Surrogate-model predictions

I4/mmm TiGa3(101)/Fm-3m Al(111) junction / ML-r2SCAN+rVV10 / work per unit area to separate the interface into two free surfaces 2.43 J/m^2
C2/m Ni3Sn4(100)/Pm-3m HoHg(100) junction / ML-r2SCAN+rVV10 / work per unit area to separate the interface into two free surfaces 3.21 J/m^2